monoclinic Fe1 Nb1 O2 (space group C2/m, no. 12), neutral vacancy on the Fe sublattice (VFe), in the iron-rich limit
functional: ML-r²SCAN+U
E_f: 0.06 eV

orthorhombic La4 O4 Te3 (space group Amm2, no. 38), neutral vacancy on the Te sublattice (VTe), in the tellurium-rich limit
functional: ML-r2SCAN
E_f: 0.65 eV

C10H8N2OS2 (space group P-1), neutral O vacancy, O-rich
functional: ML-r²SCAN+rVV10
E_f: 2.66 eV

rhombohedral Ga2 O3 (space group R-3c, no. 167), neutral vacancy on the Ga sublattice (VGa), in the gallium-rich limit
functional: ML-r²SCAN+U
E_f: 9.75 eV

monoclinic Hf6 N4 Pb1 (space group C2, no. 5), neutral vacancy on the N sublattice (VN), in the nitrogen-rich limit
functional: ML-r2SCAN
E_f: 3.56 eV

tetragonal Mn1 Pt5 Sc1 (space group P4/mmm, no. 123), neutral vacancy on the Pt sublattice (VPt), in the platinum-rich limit
functional: ML-r2SCAN
E_f: 1.57 eV

orthorhombic Ba1 Ga2 Sb3 (space group Cmcm, no. 63), neutral vacancy on the Ba sublattice (VBa), in the barium-rich limit
functional: ML-r2SCAN
E_f: 3.79 eV

NdY2ZrMo2O9 (space group Fd-3m), neutral O vacancy, O-rich
functional: ML-r²SCAN0
E_f: 5.72 eV

orthorhombic Ni1 O8 V3 (space group Iba2, no. 45), neutral vacancy on the O sublattice (v_O), in the oxygen-rich limit
functional: ML-r²SCAN+U
E_f: 2.61 eV

defect chalcopyrite ZnIn2Te4, neutral vacancy on the Te sublattice (VTe), in the tellurium-rich limit
functional: ML-r²SCAN+rVV10
E_f: 2.01 eV

hexagonal Hf2 In1 O1 (space group P6_3/mmc, no. 194), neutral vacancy on the Hf sublattice (VHf), in the hafnium-rich limit
functional: ML-r2SCAN
E_f: 1.03 eV

monoclinic O12 P3 Ta2 (space group C2/c, no. 15), neutral vacancy on the P sublattice (VP), in the phosphorus-rich limit
functional: ML-r2SCAN
E_f: 3.24 eV

cubic Cd4 Pd1 (space group Im-3m, no. 229), neutral vacancy on the Pd sublattice (VPd), in the palladium-rich limit
functional: ML-r2SCAN
E_f: 1.68 eV

orthorhombic Ba1 Mg1 Pd1 (space group Pnma, no. 62), neutral vacancy on the Mg sublattice (VMg), in the magnesium-rich limit
functional: ML-r2SCAN
E_f: 1.05 eV

C19H17NO3 (space group P-1), neutral O vacancy, O-rich
functional: ML-r2SCAN
E_f: 2.54 eV

monoclinic Ba2 N8 Si5 (space group Cc, no. 9), neutral vacancy on the Si sublattice (VSi), in the silicon-rich limit
functional: ML-r2SCAN
E_f: 9.14 eV